{"formula": "CaFe5Si3", "sg": "Cmcm", "xc": "ML-r2SCAN, quasi-harmonic to first order", "r2SCAN-calculated average linear thermal expansivity at room temperature [ppm/K]": 11}
{"formula": "Sr2ZnP2", "sg": "Pc", "xc": "ML-r2SCAN+rVV10", "estimated band-gap energy [eV]": 1.1}
{"formula": "CdAg4Ge3As4Cl24", "sg": "P312", "xc": "ML-r2SCAN+rVV10", "estimated band-gap energy [eV]": 2.5}
{"formula": "CsInTe", "sg": "Pnma", "xc": "ML-r2SCAN meta-GGA", "modulus of rigidity (G) [GPa]": 4.9}